At the ML-r2SCAN+rVV10 level, single-layer SnSe on an Au (110) electrode shows a unrelaxed work of separation of 1.10 J/m².

At the ML-r2SCAN+rVV10 level, single-layer ZrS2 on a ZrC (100) electrode shows a unrelaxed work of separation of 0.90 J/m².

According to ML-r2SCAN+rVV10, monolayer WSi2N4 on Au(111) has a unrelaxed work of separation of 0.49 J/m².

At the ML-r2SCAN+rVV10 level, single-layer SnO on a Ta (111) electrode shows a unrelaxed work of separation of 2.27 J/m².

According to ML-r2SCAN+rVV10, single-layer SnO on an Au (110) electrode has a unrelaxed work of separation of 1.25 J/m².

According to ML-r2SCAN+rVV10, single-layer MoSi2N4 on a Cd (0001) electrode has a unrelaxed work of separation of 0.35 J/m².

According to ML-r2SCAN+rVV10, monolayer MoSe2 on Pb(111) has a unrelaxed work of separation of 0.43 J/m².

At the ML-r2SCAN+rVV10 level, monolayer PtTe2 on ZrTe2 shows a unrelaxed work of separation of 0.26 J/m².

At the ML-r2SCAN+rVV10 level, single-layer arsenene on a Mg (0001) electrode shows a unrelaxed work of separation of 0.47 J/m².

At the ML-r2SCAN+rVV10 level, single-layer antimonene on a Ga (010) electrode shows a unrelaxed work of separation of 0.97 J/m².

According to ML-r2SCAN+rVV10, single-layer ZrS3 on a Cd (0001) electrode has a unrelaxed work of separation of 0.46 J/m².

According to ML-r2SCAN+rVV10, monolayer MoSSe (Se side down) on Nb(110) has a unrelaxed work of separation of 1.68 J/m².

At the ML-r2SCAN+rVV10 level, single-layer MoSi2N4 on a TaC (100) electrode shows a unrelaxed work of separation of 0.48 J/m².

At the ML-r2SCAN+rVV10 level, single-layer MoS2 on a Cu3Au (111) electrode shows a unrelaxed work of separation of 0.84 J/m².

According to ML-r2SCAN+rVV10, single-layer ZrS2 on an In (001) electrode has a unrelaxed work of separation of 0.53 J/m².

At the ML-r2SCAN+rVV10 level, single-layer PtS2 on a ZrN (100) electrode shows a unrelaxed work of separation of 2.12 J/m².